Na2MgGeTe4 (space group I-42m), temperature: 300 | ML-r²SCAN+rVV10 | directionally averaged lattice thermal conductivity κl at 300 K for a monoisotopic composition (Peierls–Boltzmann equation, r2SCAN): 0.67 W/mK
Cu2CdGeTe3S (space group Cm), at 300 K | ML-r²SCAN+rVV10 | lattice contribution to thermal conductivity in the isotopically pure limit: 3.9 W/mK
BeGa2GeN4 (space group I-42m), at T = 300 K | ML-r2SCAN meta-GGA | lattice contribution to thermal conductivity in the isotopically pure limit: 88 W/mK
La3InTe6 (space group Cmc21) | ML-r²SCAN+rVV10 | directionally averaged lattice thermal conductivity κl at 300 K for a monoisotopic composition (Peierls–Boltzmann equation, r2SCAN): 1.47 W/mK
NbP2S6 (space group Fdd2), at T = 300 K | ML-r2SCAN meta-GGA | lattice contribution to thermal conductivity in the isotopically pure limit: 1.61 W/mK
spinel Lu2CdS4, at T = 300 K | ML-r2SCAN meta-GGA | lattice contribution to thermal conductivity in the isotopically pure limit: 6.5 W/mK
CoPSe (space group Pbca), temperature: 300 | ML-r2SCAN meta-GGA | directionally averaged lattice thermal conductivity κl at 300 K for a monoisotopic composition (Peierls–Boltzmann equation, r2SCAN): 27.5 W/mK
HgCdBe3Se5 (space group P2), at T = 300 K | ML-r2SCAN meta-GGA | lattice contribution to thermal conductivity in the isotopically pure limit: 3.02 W/mK
Y2O(CN2)2 (space group C2/c), at T = 300 K | ML-r2SCAN meta-GGA | lattice contribution to thermal conductivity in the isotopically pure limit: 5.0 W/mK
CdGaAlTeSe3 (space group P1), at T = 300 K | ML-r²SCAN+rVV10 | lattice contribution to thermal conductivity in the isotopically pure limit: 4.4 W/mK
Be2CdGeTe2S2 (space group C2) | ML-r²SCAN+rVV10 | directionally averaged lattice thermal conductivity κl at 300 K for a monoisotopic composition (Peierls–Boltzmann equation, r2SCAN): 5.6 W/mK
Ba4RhTaO8 (space group Cmmm), at T = 300 K | ML-r2SCAN meta-GGA | lattice contribution to thermal conductivity in the isotopically pure limit: 5.2 W/mK
Ag8TiSe6 (space group P4_2/m) | ML-r²SCAN+rVV10 | directionally averaged lattice thermal conductivity κl at 300 K for a monoisotopic composition (Peierls–Boltzmann equation, r2SCAN): 0.317 W/mK
Mg3CdTe4 (space group P-43m) | ML-r2SCAN meta-GGA | directionally averaged lattice thermal conductivity κl at 300 K for a monoisotopic composition (Peierls–Boltzmann equation, r2SCAN): 7.1 W/mK
ZnSiTeO6 (space group P312), at 300 K | ML-r2SCAN meta-GGA | lattice contribution to thermal conductivity in the isotopically pure limit: 9.0 W/mK
RbAg5Be8O11 (space group P-1), at 300 K | ML-r2SCAN meta-GGA | lattice contribution to thermal conductivity in the isotopically pure limit: 2.80 W/mK
AgGaSe2 (space group I-42d), temperature: 300 | ML-r2SCAN meta-GGA | directionally averaged lattice thermal conductivity κl at 300 K for a monoisotopic composition (Peierls–Boltzmann equation, r2SCAN): 0.75 W/mK
BaGa2SiSe6 (space group P1) | ML-r2SCAN meta-GGA | directionally averaged lattice thermal conductivity κl at 300 K for a monoisotopic composition (Peierls–Boltzmann equation, r2SCAN): 0.76 W/mK
Sc2Mo2O9 (space group Pbcn), at T = 300 K | ML-r2SCAN meta-GGA | lattice contribution to thermal conductivity in the isotopically pure limit: 2.74 W/mK
Li3Mn3As2P (space group Cmme) | ML-r2SCAN meta-GGA | directionally averaged lattice thermal conductivity κl at 300 K for a monoisotopic composition (Peierls–Boltzmann equation, r2SCAN): 4.3 W/mK
Be4Ge4Se3S9 (space group P-4) | ML-r2SCAN meta-GGA | directionally averaged lattice thermal conductivity κl at 300 K for a monoisotopic composition (Peierls–Boltzmann equation, r2SCAN): 11.5 W/mK
Tl4Si2Te5Se (space group P-1) | ML-r2SCAN meta-GGA | directionally averaged lattice thermal conductivity κl at 300 K for a monoisotopic composition (Peierls–Boltzmann equation, r2SCAN): 0.240 W/mK
V2BeSiS4 (space group Pmn2_1), temperature: 300 | ML-r2SCAN meta-GGA | directionally averaged lattice thermal conductivity κl at 300 K for a monoisotopic composition (Peierls–Boltzmann equation, r2SCAN): 17.7 W/mK
Hg2SnSe4 (space group Cmcm) | ML-r2SCAN meta-GGA | directionally averaged lattice thermal conductivity κl at 300 K for a monoisotopic composition (Peierls–Boltzmann equation, r2SCAN): 0.53 W/mK
CuNiCr2O8 (space group C2/m), at T = 300 K | ML-r²SCAN+U | lattice contribution to thermal conductivity in the isotopically pure limit: 4.9 W/mK
gamma-LaB3O6, temperature: 300 | ML-r2SCAN meta-GGA | directionally averaged lattice thermal conductivity κl at 300 K for a monoisotopic composition (Peierls–Boltzmann equation, r2SCAN): 8.6 W/mK
Sr2PtZrO6 (space group P2_1/c), at T = 300 K | ML-r2SCAN meta-GGA | lattice contribution to thermal conductivity in the isotopically pure limit: 4.1 W/mK
AgPO3 (space group R-3), at T = 300 K | ML-r2SCAN meta-GGA | lattice contribution to thermal conductivity in the isotopically pure limit: 2.05 W/mK
CsAg2FeV2O8 (space group P-3), at T = 300 K | ML-r²SCAN+U | lattice contribution to thermal conductivity in the isotopically pure limit: 1.63 W/mK
YTaO4 (space group C2/c) | ML-r2SCAN meta-GGA | directionally averaged lattice thermal conductivity κl at 300 K for a monoisotopic composition (Peierls–Boltzmann equation, r2SCAN): 5.8 W/mK
SrFe(SeO4)2 (space group Pc), at T = 300 K | ML-r²SCAN+U | lattice contribution to thermal conductivity in the isotopically pure limit: 1.10 W/mK
MgSm2O4 (space group Fd-3m), at 300 K | ML-r²SCAN+U | lattice contribution to thermal conductivity in the isotopically pure limit: 8.6 W/mK